# Learned estimates of DFT results (not first-principles results)

With ML-r²SCAN, we obtain for Nb3Ir in contact with Si(100), with segregated Te an interface energy of 0.73 J m-2.